| Crystal | Symmetry | System | Functional | Remark | Result |
|---|---|---|---|---|---|
| F6 H1 Na1 Ti1 | C2/c | - | ML-HSEsol | - | estimated bandgap 7.12 eV |
| Sr6Mg15Al3CdIn13 | P3m1 | - | ML-DFT (r2SCAN) | - | estimated bandgap 0.00 eV |
| Ce7 Cu3 Mn7 Rh3 Se29 | Cm | - | ML-DFT (r2SCAN) | - | ħω_p 0.90 eV |
| C1 N2 Ni1(11-20) surface | R-3c | - | ML-DFT (r2SCAN) | - | ionisation energy 5.50 eV |
| Mg3 N1 P1 | P4/mbm | - | ML-DFT (r2SCAN) | - | ε_∞ 7.81 |
| F6 Na3 Rh1 | Fddd | - | ML-DFT (r2SCAN) | - | ε_∞ 2.14 |
| Zn(0001) on MgAl2O4(001) (spinel structure) | - | - | ML-r²SCAN+rVV10 with HSE06 band edges | - | Schottky barrier to the conduction band 3.15 eV |
| C10H10Br2O2 | Cc | - | ML-r²SCAN+rVV10 | - | effective mass of a hole (m*_h) 5.7 m₀ |
| Cu3 Zr1 | Pm-3m | - | ML-r²SCAN, quasi-harmonic to first order | - | α_V/3 at 300 K (r2SCAN) 13.5 ppm/K |
| SnS monolayer contacted by AuIn₂ (111) | - | - | ML-r²SCAN+rVV10 with HSE06 band edges | this method failed a lab check | Schottky barrier to the conduction band 0.83 eV |
| Dy1 Nd1 Te2 | P6₃mc | - | ML-r²SCAN+rVV10 | - | E_f -1.61 eV/atom |
| Ag1 Al1 S2 | I-42d | aluminum antisite on the sulfur site | ML-hybrid DFT (HSE06) | further charges may be stable | (+1/0) CTL above the VBM 1.78 eV |
| Al1 In1 Te2 | P3m1 | - | ML-DFT (r2SCAN) | - | high-frequency dielectric constant ε_∞ (r2SCAN) 8.2 |
| As2 Ge1 Mg1(110) surface | I-42d | - | ML-r²SCAN+rVV10 | - | ionisation energy 5.41 eV |
| amorphous (In₂O₃)₀.₃₂₅(SnO₂)₀.₅₀₃(SiO₂)₀.₁₇₂ | - | - | ML-DFT (r2SCAN) | a learned potential made the glass | static dielectric constant ε_0 14.0 |
| Ca7Ir15Rh | P-1 | - | ML-DFT (r2SCAN) | - | shear elastic modulus 63 GPa |